Surrogate-model predictions

Formula; Symmetry; Case; Method; Remark; Result
monoclinic ZrO2; -; nearest-neighbour configuration of Zn occupying one Zr site and the Ni-on-Zr substitution; estimated HSE06; -; binding energy (positive if they attract) (between neutral defects) 0.99 eV
silicon; -; nearest-neighbour configuration of Al on the Si sublattice and Au substituting for Si; ML-HSE06; shallow levels aren't counted; transition level above valence band (-1/-2) 1.09 eV
3C-SiC; -; As_C substitutional defect immediately neighbouring one Ag atom in place of a host Si atom; ML-predicted HSE06; -; binding energy (positive if they attract) (Fermi level at the conduction band's bottom) 1.73 eV
beta-Ga2O3; C2/m; Ti_Ga-Cl_i pair; ML-HSE06; -; binding energy of the neutral pair 0.77 eV
Hf0.5Zr0.5O2 in hafnia's polar orthorhombic form, with Hf and Zr in alternate (001) planes; -; B on Hf's site next to C on O's site; estimated HSE06; -; pair binding energy (B_Hf(-1) + C_O(+6) → B_Hf–C_O(+5)) 4.19 eV
germanium; -; -1 state of Ta atom at an interstitial site; ML-r2SCAN; -; hopping barrier for long-range diffusion 1.64 eV
monoclinic HfO2; -; Al on the Hf site next to a P_O substitution; surrogate HSE06; shallow levels aren't counted; energy of the +2/-2 transition below the conduction band bottom 2.68 eV
wurtzite AlN; -; 1NN complex of Mn occupying one Al site with the Y-on-Al substitution; ML-predicted HSE06; -; charge-conserving binding energy for Mn_Al(-1) + Y_Al(0) → Mn_Al–Y_Al(-1) 0.06 eV
α-Al2O3; -; Zn substituting for Al and Sc occupying one Al site on neighbouring sites; estimated HSE06; shallow levels aren't counted; transition level above valence band (+1/0) 0.59 eV
wurtzite GaN; -; complex of Y in place of one Ga atom and a F_i interstitial; estimated HSE06; -; binding energy of the complex formed via Y_Ga(0) + F_i(-1) → Y_Ga–F_i(-1) 0.76 eV
α-quartz SiO2; -; nearest-neighbor pair of a Sb_Si substitution and O on the Si site; ML-predicted HSE06; -; fixed-charge binding energy for O_Si(+1) + Sb_Si(+1) → O_Si–Sb_Si(+2) -0.28 eV
hafnon, HfSiO4; -; nearest-neighbour pair of Mg at a site normally held by Hf and Ag on the Hf sublattice; ML-estimated HSE06; shallow levels aren't counted; transition level above valence band (-1/-2) 1.31 eV
hexagonal La2O3; -; vacancy-assisted P on La sites (with V_La) with charge -1; ML-estimated r2SCAN; -; long-range migration barrier 2.39 eV
β-Si3N4; -; C on N's site next to interstitial K; estimated HSE06; -; pair binding energy at total charge +2 -0.51 eV